# ML estimates for materials that may not exist

Calculations on Gd2Ga4O9 (P21212) with ML-DFT (r2SCAN) yield an electronic contribution to the dielectric constant from r2SCAN of 3.94. With ML-DD-RSH-CAM with spin-orbit coupling, we obtain for ordered Cd$_{0.2}$Zn$_{0.8}$S (P6$_{3}$mc, #186) an estimated bandgap of 3.58 eV.